Formula; Symmetry; Theory; Result
lutetium titanate (110) with a Ba3P4(010) overlayer; -; ML-r²SCAN+rVV10 with HSE06 band edges; valence offset (film less substrate) 3.4 eV
Sn3PoS8; R-3m, rhombohedral; ML-r²SCAN+rVV10; electron effective mass 0.4 m_e